# Surrogate-model predictions for known or invented materials

Formula  Symmetry  System  Functional  Remark  Result
β-Ga1.25Al0.75O3/β-Al1.25In0.5Ga0.25O3 heterostructure, coherently strained to (010)-oriented β-Al0.5In0.5GaO3  -  -  an ML model of a dielectric-dependent hybrid + spin-orbit coupling  this method failed a lab check  conduction band lineup (β-Al1.25In0.5Ga0.25O3 measured from β-Al0.75Ga1.25O3) -0.23 eV
Ba2Ca7TbGe2Pd2  I-4  -  ML-DFT-r2SCAN  -  Drude plasma energy ħΩ_p 1.42 eV
Zr3Re3Si2B  R3m  -  ML-DFT-r2SCAN  -  bulk modulus 218 GPa
Co3Zr3B2CN3  Amm2  -  ML-DFT-r2SCAN  -  predicted E_gap 0.00 eV
ordered Mg11.25Zn0.75Al0.5In1.5Sn  P4/mmm  -  ML-DFT-r2SCAN  -  Drude plasma energy ħΩ_p 5.34 eV
Hf3ZrO8  P1  Nb on Zr's site  ML-r²SCAN with HSE06 band edges  further charges may be stable  charge-state transition level (0/−) referenced to the VBM 4.24 eV
Gd2Hf2O7  P21/c  neutral O vacancy, O-rich  ML-DFT-r2SCAN  -  ΔEf 6.37 eV
Al0.8125Ga0.1875P/AlP on GaAs0.6875P0.3125(001)  -  -  ML-HSE06 + spin-orbit coupling  this method failed a lab check  conduction band lineup (AlP measured from Al0.8125Ga0.1875P) -0.09 eV
Ti3CoTe  P21/m  (100) surface  ML-DFT-r2SCAN  -  surface energy γ 0.89 J m⁻²
HfN(100) (Fm-3m)/Ga2AsP(100) (P-4m2) [zincblende (110)]  -  -  ML-r²SCAN+rVV10 with HSE06 band edges  this method failed a lab check  Ec − EF at the interface 1.32 eV
LaZrF7  Pca21  interstitial F  ML-r²SCAN with HSE06 band edges  further charges may be stable  charge-state transition level (0/−) referenced to the VBM 2.24 eV
PbGeTe2  P4/mmm  neutral tellurium vacancy defect (VTe), tellurium-rich environment  ML-r²SCAN+rVV10  -  ΔEf 1.96 eV